These calculated values have been blurred a little, so none is exact

crystal  symmetry  case  functional  remark  result
α-Al<sub>2</sub>O<sub>3</sub>  R-3c  N on the O site adjacent to Zn on the Al site  approximate HSE06  -  ε(−/2−) − E<sub>v</sub> 3.88 eV
zinc blende GaAs  F-43m  diffusion of interstitial P, charge state -1  approximate r2SCAN  -  3D migration barrier 0.94 eV
zircon-type ZrSiO<sub>4</sub>  -  oxygen divacancy  approximate HSE06  -  ε(0/2−) − E<sub>v</sub> 6.34 eV
monoclinic ZrO2  P21/c  Al on Zr's site next to Sc on Zr's site  approximate HSE06  the host may rearrange around Al_Zr–Sc_Zr(0)  E<sub>bind</sub> (positive = bound) for neutral defects 1.04 eV